Q: What does ML-r²SCAN give for Ba2 Ga2 Pd1 Zn1 [Ibam]?
A: The interband ε_2 at 1 eV is 23.2.